Q: What does ML-r²SCAN give for a (10-17) slab of AlFeMnMoV (R3m)?
A: The work function is 4.21 eV.

Q: What does ML-r2SCAN+rVV10 give for a single yttrium impurity atom in elemental phosphorus (Cmce)?
A: The heat of solution from its element is -1.27 eV.

Task: estimate the ML-r2SCAN with HSE06 band edges result for a Re3B contact to O-terminated diamond (001) (remark: this method failed a lab check).
Answer: electron barrier 3.15 eV

Task: estimate the ML-PBEsol result for InLi3 (R-3m).
Answer: phonon-limited resistivity at 300 K 15.5 μΩ cm

Q: What does ML-r2SCAN+rVV10 give for CaCdO14Ta3Tl3 (Immm)?
A: The hole mass is 2.28 m_e.

Task: estimate the ML-r2SCAN on a learned potential's paths result for interstitial indium (In_i) diffusion in ordered Ga0.875In0.125As (I4mm) (ion charge: 3, path: the easiest).
Answer: migration barrier 0.64 eV

Task: estimate the ML-r2SCAN, from the Fermi surface result for Mo24N13 (Pm).
Answer: mean plasma frequency 3.04 eV

Task: estimate the ML-HSE06 result for the (0001) surface of SrCoF6 (R-3) (from the bulk band edges).
Answer: ionization energy 10.97 eV